trigonal Sm2O2Se(01-11) on top of CuAu-I-type MnPt(110) by ML-r²SCAN+rVV10 (remark: this method failed a lab check) => W_sep 1.48 J/m²
tetragonal Ca3BN3(100) on top of rhombohedral RbLaSe2(0001) by ML-r²SCAN+rVV10 (remark: this method failed a lab check) => W_sep 0.50 J/m²
rhombohedral Sb(0001) on top of tetragonal NbO2(100) by ML-r²SCAN+rVV10 (remark: this method failed a lab check) => W_sep 0.42 J/m²
tetragonal Hf2Ge(101) on top of monoclinic BiScO3(010) by ML-r²SCAN+rVV10 (remark: this method failed a lab check) => W_sep 3.07 J/m²
monoclinic SrNb2O6(101) on top of NaCl-type NaI(100) by ML-r²SCAN+rVV10 (remark: this method failed a lab check) => W_sep 0.45 J/m²
hexagonal ScTe(10-13) on top of tetragonal AgGaS2(101) by ML-r²SCAN+rVV10 (remark: this method failed a lab check) => W_sep 1.52 J/m²
cubic LaSb(100) on top of cubic HgF2(111) by ML-r²SCAN+rVV10 (remark: this method failed a lab check) => W_sep 1.89 J/m²
trigonal Nd2O2Se(01-11) on top of 3R-CuCrO2(1-102) by ML-r²SCAN+rVV10 (remark: this method failed a lab check) => W_sep 1.15 J/m²
cubic ZnS(110) on top of hexagonal close-packed Os(0001) by ML-r²SCAN+rVV10 (remark: this method failed a lab check) => W_sep 2.13 J/m²
face-centered cubic Al(111) on top of tetragonal SrWO4(112) by ML-r²SCAN+rVV10 (remark: this method failed a lab check) => W_sep 0.65 J/m²
cubic ZrN(100) on top of cubic GaAs(100) by ML-r²SCAN+rVV10 (remark: this method failed a lab check) => W_sep 1.52 J/m²
tetragonal Mo2B(101) on top of hexagonal Cr2AlC(10-10) by ML-r²SCAN+rVV10 (remark: this method failed a lab check) => W_sep 3.34 J/m²
hexagonal MoTe2(0001) on top of tetragonal CuGaTe2(103) by ML-r²SCAN+rVV10 (remark: this method failed a lab check) => W_sep 0.20 J/m²
Fm-3m Al(100) on Pnma LaRhO3(110) by ML-r²SCAN+rVV10 (remark: this method failed a lab check) => W_sep 3.19 J/m²
orthorhombic Si2N2O(010) on top of monoclinic TaS3(10-2) by ML-r²SCAN+rVV10 (remark: this method failed a lab check) => W_sep 0.53 J/m²
I4/mcm Hf2Si(211) on Pm-3m BaSnO3(110) by ML-r²SCAN+rVV10 (remark: this method failed a lab check) => W_sep 3.36 J/m²
P63/mmc Ru(0001) on P42/mmc PtS(101) by ML-r²SCAN+rVV10 (remark: this method failed a lab check) => W_sep 2.81 J/m²
hexagonal Pt2B(10-10) on top of hexagonal Ti2AlC(0001) by ML-r²SCAN+rVV10 (remark: this method failed a lab check) => W_sep 5.20 J/m²
hexagonal LaSeF(10-10) on top of monoclinic La2SiO5(100) by ML-r²SCAN+rVV10 (remark: this method failed a lab check) => W_sep 0.86 J/m²
cubic MgPd(110) on top of rhombohedral perovskite PrAlO3(10-14) by ML-r²SCAN+rVV10 (remark: this method failed a lab check) => W_sep 1.38 J/m²
rhombohedral PdCoO2(0001) on top of orthorhombic CaCl2(110) by ML-r²SCAN+rVV10 (remark: this method failed a lab check) => W_sep 1.16 J/m²
cubic TiN(100) on top of fcc Cu(100), coincidence cell 3 by ML-r²SCAN+rVV10 (remark: this method failed a lab check) => W_sep 1.77 J/m²
tetragonal CdAs2(100) on top of orthorhombic GeS(100) by ML-r²SCAN+rVV10 (remark: this method failed a lab check) => W_sep 0.39 J/m²
F-43m GaP(110) on Pm-3m YZn(110) by ML-r²SCAN+rVV10 (remark: this method failed a lab check) => W_sep 2.31 J/m²